Estimates, from a fitted model

ML-estimated volume per atom [Å³]
Yb<sub>2</sub>Cs<sub>3</sub>Cl<sub>9</sub>: 31.6
monoclinic Sc<sub>6</sub>Se<sub>0.3</sub>Te<sub>1.7</sub>S (C2/m, No. 12): 21.7
orthorhombic NiCaDy<sub>2</sub>O<sub>5</sub> (Immm, No. 71): 12.51
Lu<sub>4</sub>Ge<sub>6</sub>Au<sub>7</sub>: 18.82
Ge<sub>0.9</sub>NiSi<sub>0.1</sub>: 13.25
WH4OF6: 10.76
LuNb<sub>2</sub>K<sub>3</sub>Se<sub>8</sub>: 29.7
V<sub>2</sub>K<sub>2</sub>Se<sub>3</sub>O<sub>12</sub>: 15.08
TiTe4Cl6: 30.0
HgSe<sub>0.17</sub>S<sub>0.83</sub>: 25.1
In<sub>4</sub>Sr: 28.3
Sr<sub>3</sub>IrAs<sub>3</sub>: 26.5
AgKGeSe<sub>3</sub>: 27.7
MgAlHSiO<sub>5</sub>: 9.14
ZnH<sub>4</sub>IrO<sub>2</sub>F<sub>6</sub>: 10.39
RbAlSiO4: 15.14